Ga$_{12}$Se$_{17}$ (space group P3$_1$21, No. 152), neutral selenium monovacancy (V$_\text{Se}$), in the selenium-rich limit; ML-r²SCAN+rVV10; net moment change 0.00 μB